ML estimates for known or invented materials.

Q: What does ML-r2SCAN+rVV10 give for the (110) surface of Er6PtI10 (P-1) (from the bulk band edges) (remark: 4f levels left out)?
A: The ionisation energy is 4.21 eV.

Q: What does ML-r2SCAN give for the GaIrLa2O6(10-1) surface (P2_1/c, No. 14)?
A: The ionisation energy is 4.33 eV.